ML estimates for known or invented materials (not first-principles results).

ML-r²SCAN with hybrid band edges gives an amorphous Al0.5La0.5O1.29N0.14/Si3Ge gate stack (remark: a learned potential made the glass; this method failed a lab check) a conduction band offset (Al0.5La0.5O1.29N0.14 relative to Si3Ge) of 1.98 eV.
ML-r²SCAN+rVV10 predicts that Fm-3m Ag(110) on P-3m1 SrMg2N2(0001) (remark: this method failed a lab check) has a separation work of 1.17 J m⁻².
ML-HSE06 gives CaVOSe2 (C2/m) an estimated energy band gap of 0.00 eV.
ML-HSE06 gives KNa4TaRu3WO12 (R3m, rhombohedral) an estimated energy band gap of 1.09 eV.
ML-r²SCAN with HSE06 band edges gives LaSn3 on AlP(001) (remark: this method failed a lab check) a barrier height ΦBn of 0.50 eV.
ML-r²SCAN gives LuInO3 (R-3) an estimated energy band gap of 3.25 eV.
ML-r²SCAN predicts that the 6H-SiC(0001)/Fe3Ge interface has an energy per unit interface area of 2.90 J m⁻².
ML-r²SCAN gives Sr9Hf14N24 (strontium hafnium nitride) (Immm, orthorhombic) an intrinsic resistivity at 300 K of 71 μΩ-cm.
ML-r²SCAN+rVV10 predicts that RbNa5As2 (rubidium sodium arsenide) (P3m1, trigonal) has a mean κ_lat at 300 K with no phonon–isotope scattering (r2SCAN phonon BTE) of 0.84 W m⁻¹ K⁻¹.
ML-r²SCAN gives the (110) surface of MgSiS3 (C2/c) an E_surf of 0.34 J m⁻².
ML-r²SCAN gives CaMg(PO4)(OH) (P-1, triclinic) a total (electronic + ionic) dielectric constant of 8.6.
ML-r²SCAN predicts that the (21-30) facet of TmAlO3 (thulium aluminum oxide) (P63cm, hexagonal) has an E_surf of 1.26 J m⁻².